Compound & Symmetry & Case & Functional & Remark & Result \\
\hline
Al0.75Ga0.25As0.25Sb0.75/Mg0.5625Cd0.4375S heterojunction on In0.75Ga0.25P(110) & - & - & ML-HSE06+SOC & - & predicted band gap Eg of Cd0.4375Mg0.5625S 3.20 eV \\
Ga3Cd3Mg2Cs3Te13 & No. 63 & - & ML-r2SCAN+rVV10 & - & electron DOS effective mass 1.04 m0 \\
Ba6Ga3Si4Ge8Au9 & No. 115 & - & ML-r2SCAN & - & lowest plasmon energy ħω_pl 12.2 eV \\
AlVMn2 & No. 123 & - & ML-r2SCAN & - & ε2 at 1 eV excluding the intraband (Drude) term 21.8 \\
gold difluoride & No. 41 & - & ML-HSEsol & - & net magnetization 0.000 Bohr magnetons per atom \\
Hf3Rh2Sn3 & P-62m & - & ML-r2SCAN & - & ΔEf with SOC -0.60 eV per atom \\
antifluorite potassium sulphide & - & (1 1 0) surface & ML-r2SCAN+rVV10 & - & direction-averaged surface stress (tensile positive) 0.21 N/m \\
Al2Lu3Gd4SmGe4O23 & No. 2 & - & ML-r2SCAN shifted to the HSE06 gap & - & ideal PCE at 0.5 μm absorber thickness (direct transitions only) 0.0 % \\
GaNiCoAs & No. 31 & - & ML-r2SCAN & - & Re(ε) at 633 nm 2.7 \\
In8Bi4Te3Se15 & P-1 & - & ML-r2SCAN+rVV10 & - & ρ 6.46 g/cc \\
Ga8Ir3Yb3 & No. 125 & - & ML-r2SCAN & - & ρ 11.1 g/cc \\
CdAg2GeS4 & No. 7 & - & ML-r2SCAN & - & volume 23.2 Å³ per atom \\
STO & No. 5 & (1 0 0) surface, from the bulk band edges & ML-r2SCAN & - & E_vac − E_CBM 3.60 eV \\
KWCl6 & C2/c & - & ML-r2SCAN+U+rVV10 & - & phonon free energy at 1000 K -432 meV per atom \\
CdBaGeS4 & No. 43 & - & ML-r2SCAN & - & ∂Eg/∂p 23 meV/GPa \\
BaSnSiO5 & C2/c & - & ML-r2SCAN & - & strongest IR peak position 856 cm-1 \\
CrRhTi5Sb & No. 25 & - & ML-r2SCAN & - & magnitude of the spin polarization at the Fermi level 0.3 % \\
Ga6NiLa & No. 123 & - & ML-r2SCAN & - & spectral reflectance R(λ) at 550 nm 57.0 % \\
RhCrNiO4 & No. 74 & at a temperature of 300 K & ML-r2SCAN+U & - & lattice contribution to the thermal diffusivity 15.8 mm²/s \\
Ir2TiSi & No. 63 & - & ML-r2SCAN & - & small-sphere absorption in water over the 400–700 nm range 8.93 μm²/μm³ \\
BaSn2HgO2 & P-1 & - & ML-r2SCAN+rVV10 & - & ε2 at 2 eV excluding the intraband (Drude) term 9.4 \\
PbAgOBr & No. 167 & point defect Pd_O, in the growth environment that most promotes this defect & ML-r2SCAN with HSE06 band edges & further charges may be stable & formation energy at the VBM for charge state +2 1.15 eV \\
InMgCu2S4 & No. 121 & - & ML-r2SCAN+rVV10 & - & average sound velocity 2.58 km s⁻¹ \\
Ba9Ga9Cu5Sn6 & Immm & - & ML-r2SCAN & - & spectral reflectance R(λ) at 633 nm 49.4 % \\